Task: estimate the ML-r²SCAN result for amorphous W71Al21Ni8 (remark: a learned potential made the glass; the modulus is about 15% above a fully relaxed glass's).
Answer: elastic modulus (E) 205 GPa

Q: What does ML-r2SCAN+rVV10 give for amorphous W$_{0.85}$Ge$_{0.15}$O$_{2.85}$ (remark: a learned potential made the glass)?
A: The elastic modulus (E) is 38.8 GPa.

Task: estimate the ML-r2SCAN+rVV10 result for amorphous In$_{0.24}$Te$_{0.31}$Se$_{0.18}$S$_{0.27}$ (remark: a learned potential made the glass).
Answer: elastic modulus (E) 26.5 GPa

Q: What does ML-r2SCAN+rVV10 give for amorphous silicon calcium oxynitride (Ca/(Si+Ca) = 0.12, N/(N+O) = 0.27) (remark: a learned potential made the glass)?
A: The elastic modulus (E) is 103 GPa.

Task: estimate the ML-r²SCAN result for amorphous Fe$_{0.45}$Co$_{0.39}$B$_{0.16}$ (remark: a learned potential made the glass; the modulus is about 15% above a fully relaxed glass's).
Answer: elastic modulus (E) 172 GPa

Task: estimate the ML-r2SCAN+rVV10 result for amorphous Mg60Zn24Hf16 oxide (remark: a learned potential made the glass).
Answer: elastic modulus (E) 122 GPa

Task: estimate the ML-r2SCAN+rVV10 result for amorphous Sb$_{0.36}$Te$_{0.45}$S$_{0.19}$ (remark: a learned potential made the glass).
Answer: elastic modulus (E) 20.6 GPa

Q: What does ML-r2SCAN+rVV10 give for amorphous Zn59Ga20In12Ta9 oxide (remark: a learned potential made the glass)?
A: The elastic modulus (E) is 98 GPa.